Approximate values from a learned model

- Mg2TiNb2N6 (C2/m): ML-r2SCAN shifted to the HSE06 gap n_∞ 3.00
- RbNaHfO3 (Cmcm): ML-r2SCAN shifted to the HSE06 gap n_∞ 1.75
- Cs2KSbCl6 (Fm-3m): ML-r2SCAN+rVV10 shifted to the HSE06 gap n_∞ 1.79
- CoTeO4 (I4mm): ML-r2SCAN+U shifted to the HSE06 gap n_∞ 2.12
- NpCl3 (I41/a): ML-r2SCAN+rVV10 shifted to the HSE06 gap n_∞ 1.94
- Y4FeO7 (C2/m): ML-r2SCAN shifted to the HSE06 gap n_∞ 2.01
- ScCl2F (P21/m): ML-r2SCAN shifted to the HSE06 gap n_∞ 1.74
- Ag2HgGeSe3Te (Cm): ML-r2SCAN+rVV10 shifted to the HSE06 gap n_∞ 3.24
- LaV2SnCl2F6 (P4/mmm): ML-r2SCAN+U shifted to the HSE06 gap n_∞ 1.85
- Li2UZnSiSe6 (P-1): ML-r2SCAN+rVV10 shifted to the HSE06 gap n_∞ 2.37
- Ba2TeSe (R3m): ML-r2SCAN+rVV10 shifted to the HSE06 gap n_∞ 2.27
- K2RbCl4 (P4/mmm): ML-r2SCAN+rVV10 shifted to the HSE06 gap n_∞ 1.60